Estimates for ideal, clean interfaces

Crystal & Theory & Remark & Result \\
\hline
orthorhombic CaAg(111) grown on TiSi$_2$(111) [Fddd] & surrogate r2SCAN+rVV10 & - & work of interfacial separation 1.8 J m-2 \\
R-3m LiPb(11-20) on P2/c MgWO4(110) & surrogate r2SCAN+rVV10 & this method failed a lab check: work of separation & work of interfacial separation 0.8 J m-2 \\
hexagonal Zn(0001) grown on hexagonal LaGa$_2$(0001) & surrogate r2SCAN+rVV10 & - & work of interfacial separation 2 J m-2 \\
tetragonal TiSb$_2$(101) grown on cubic Si(100) & surrogate r2SCAN+rVV10 & this method failed a lab check: work of separation & work of interfacial separation 1.5 J m-2 \\
hexagonal BeO(0001)A grown on monoclinic CaGa$_4$O$_7$(100) & surrogate r2SCAN+rVV10 & - & work of interfacial separation 2.3 J m-2 \\
TaN(10$\bar{1}$0) [P$\bar{6}$m2] grown on orthorhombic perovskite SrNbO$_3$(101) & surrogate r2SCAN+rVV10 & - & work of interfacial separation 2.4 J m-2 \\
Fm-3m MgO(100) on Fm-3m K2PdCl6(100) & surrogate r2SCAN+rVV10 & - & work of interfacial separation 0.3 J m-2 \\
hexagonal Nb$_2$GaC(0001) grown on NiAs-type RhTe(10$\bar{1}$0) & surrogate r2SCAN+rVV10 & - & work of interfacial separation 3.4 J m-2 \\
hexagonal NbN(10$\bar{1}$0) grown on cubic InAs(110) & surrogate r2SCAN+rVV10 & this method failed a lab check: work of separation & work of interfacial separation 0.7 J m-2 \\
P63/mmc Ta4AlC3(0001) on R32 Ni3S2(01-12) & surrogate r2SCAN+rVV10 & - & work of interfacial separation 3.8 J m-2 \\
P-3m1 Sb2Te(0001) on Pm-3m Cu3Au(100) & surrogate r2SCAN+rVV10 & - & work of interfacial separation 1.5 J m-2 \\
Au(001) on WO2(100) (tugarinovite structure) & surrogate r2SCAN+rVV10 & this method has passed no lab check, and failed one on pairs that react & work of separation (WoS) 1.5 J m-2 \\
hexagonal Ta$_3$AlC$_2$(0001) grown on hexagonal BaAgSb(0001) & surrogate r2SCAN+rVV10 & this method failed a lab check: work of separation & work of interfacial separation 0.8 J m-2 \\
Fe2P-type Pd$_2$Si(10$\bar{1}$0) grown on rhombohedral B(10$\bar{1}$1) & surrogate r2SCAN+rVV10 & this method failed a lab check: work of separation & work of interfacial separation 3.1 J m-2 \\
B2 NdZn(111) grown on cubic BaF$_2$(111) & surrogate r2SCAN+rVV10 & this method failed a lab check: work of separation & work of interfacial separation 0.7 J m-2 \\
body-centered cubic Li(100) grown on zircon TbVO$_4$(110) & surrogate r2SCAN+rVV10 & this method failed a lab check: work of separation & work of interfacial separation 1.7 J m-2 \\